Crystal; Symmetry; Case; Method; Remark; Formation energy with Fermi level in mid gap [eV]
Gd2Zr2O7; No. 38; interstitial oxygen (O_i), growth conditions giving the lowest defect formation energy; ML-r2SCAN with HSE06 band edges; further charges may be stable; -0.12
CuBSe2; No. 122; palladium substituting for boron (PdB), growth conditions giving the lowest defect formation energy; ML-r2SCAN with HSE06 band edges; further charges may be stable; 1.12
Mg2HgCdSe4; No. 121; hydrogen interstitial defect (H_i), growth conditions giving the lowest defect formation energy; ML-r2SCAN+rVV10 with HSE06 band edges; further charges may be stable; 1.23
HgS; No. 154; interstitial mercury (Hg_i), growth conditions giving the lowest defect formation energy; ML-r2SCAN+rVV10 with HSE06 band edges; further charges may be stable; 1.36